Estimates from a network trained on simulations for materials that may not exist.

Ho40Ge6As4Ir5Pt5 (space group No. 6) by ML-r2SCAN → ΔHf -0.94 eV atom⁻¹